# Learned estimates of DFT results (not calculations)

We ran ML-hybrid DFT (HSE06) on W on Ta's site in Ta2O5 (space group Cm) (remark: further charges may be stable) and found that its transition level ε(+/0) measured from the VBM is 3.6 eV.
When Mn$_\text{Te}$ in orthorhombic TeO$_2$ (space group #43) is calculated with ML-r²SCAN with HSE06 band edges (remark: further charges may be stable), the transition level ε(+/0) measured from the VBM is 0.8 eV.
When F$_\text{S}$ in monoclinic CsHfS$_2$F (space group #11) is calculated with ML-hybrid DFT (HSE06) (remark: further charges may be stable), the transition level ε(+/0) measured from the VBM is 2.8 eV.
When Po$_\text{In}$ in orthorhombic SrIn$_2$Po$_4$ (space group #70) is calculated with ML-r²SCAN+rVV10 with HSE06 band edges (remark: further charges may be stable), the transition level ε(+/0) measured from the VBM is 0.5 eV.
We ran ML-hybrid DFT (HSE06) on Tb$_\text{Cd}$ in cubic CdS (space group #225) (remark: further charges may be stable; 4f levels left out) and found that its transition level ε(+/0) measured from the VBM is 1.2 eV.
When Ni$_\text{Sc}$ in orthorhombic Sc$_2$Se$_3$ (space group #70) is calculated with ML-r²SCAN with HSE06 band edges (remark: further charges may be stable), the transition level ε(+/0) measured from the VBM is 0.2 eV.
We ran ML-r²SCAN with HSE06 band edges on O$_\text{S}$ in tetragonal Ho$_2$Ti$_2$O$_5$S$_2$ (space group #139) (remark: further charges may be stable; 4f levels left out) and found that its transition level ε(+/0) measured from the VBM is 0.0 eV.
We ran ML-r²SCAN with HSE06 band edges on vanadium at the indium position in cubic ordered In$_{0.25}$Al$_{0.75}$As (space group #215) (remark: further charges may be stable) and found that its transition level ε(+/0) measured from the VBM is 0.1 eV.
When vanadium at the cadmium position in cubic CdTe (space group #216) is calculated with ML-r²SCAN+rVV10 with HSE06 band edges (remark: further charges may be stable), the transition level ε(+/0) measured from the VBM is 0.8 eV.
When Te$_\text{Ga}$ in triclinic AlGa$_2$Ag$_3$Te$_6$ (space group #2) is calculated with ML-hybrid DFT (HSE06) (remark: further charges may be stable), the transition level ε(+/0) measured from the VBM is 0.3 eV.
When Fe$_\text{i}$ in hexagonal FeS$_2$ (space group #194) is calculated with ML-hybrid DFT (HSE06) (remark: further charges may be stable), the transition level ε(+/0) measured from the VBM is 1.3 eV.
When Zn$_\text{Li}$ in triclinic Li$_8$Nb$_2$O$_9$ (space group #2) is calculated with ML-r²SCAN with HSE06 band edges (remark: further charges may be stable), the transition level ε(+/0) measured from the VBM is 4.3 eV.
When Sc$_\text{Zr}$ in tetragonal ordered Zr$_{0.75}$Ti$_{0.25}$O$_2$ (space group #121) is calculated with ML-r²SCAN with HSE06 band edges (remark: further charges may be stable), the transition level ε(+/0) measured from the VBM is 0.8 eV.
We ran ML-r²SCAN+rVV10 with HSE06 band edges on Zn on Sr's site in BaSr2As2 (space group P-3m1) (remark: further charges may be stable) and found that its transition level ε(+/0) measured from the VBM is 0.2 eV.
We ran ML-r²SCAN with HSE06 band edges on interstitial H in MgTiIrAl (space group F-43m) (remark: further charges may be stable) and found that its transition level ε(+/0) measured from the VBM is 1.3 eV.
When W on Nb's site in Rb2AgNbS4 (space group Fddd) is calculated with ML-r²SCAN+rVV10 with HSE06 band edges (remark: further charges may be stable), the transition level ε(+/0) measured from the VBM is 1.8 eV.
When N$_\text{O}$ in orthorhombic Ba$_2$Y(CO$_3$)$_2$F$_3$ (space group #60) is calculated with ML-r²SCAN with HSE06 band edges (remark: further charges may be stable), the transition level ε(+/0) measured from the VBM is 1.1 eV.
We ran ML-r²SCAN+rVV10 with HSE06 band edges on Ta$_\text{Th}$ in β-ThCl$_4$ (remark: further charges may be stable) and found that its transition level ε(+/0) measured from the VBM is 2.6 eV.
We ran ML-hybrid DFT (HSE06) on Y$_\text{i}$ in trigonal Rb$_2$GdYS$_4$ (space group #164) (remark: further charges may be stable) and found that its transition level ε(+/0) measured from the VBM is 3.1 eV.
We ran ML-hybrid DFT (HSE06) on Vac$_\text{O}$ in orthorhombic Mg$_5$ZrPbI$_2$O$_{15}$ (space group #32) (remark: further charges may be stable) and found that its transition level ε(+/0) measured from the VBM is 1.4 eV.
We ran ML-r²SCAN with HSE06 band edges on Sb on O's site in Al4CO4 (space group Cmc21) (remark: further charges may be stable) and found that its transition level ε(+/0) measured from the VBM is 2.3 eV.
When Cu$_\text{i}$ in tetragonal Cu$_2$GaBS$_4$ (space group #82) is calculated with ML-r²SCAN with HSE06 band edges (remark: further charges may be stable), the transition level ε(+/0) measured from the VBM is 2.2 eV.
When H$_\text{i}$ in trigonal Te (space group #152) is calculated with ML-DD-RSH-CAM (remark: further charges may be stable), the transition level ε(+/0) measured from the VBM is 0.5 eV.
We ran ML-hybrid DFT (HSE06) on Vac$_\text{Sb}$ in monoclinic CsInSb$_4$ (space group #5) (remark: further charges may be stable) and found that its transition level ε(+/0) measured from the VBM is 0.4 eV.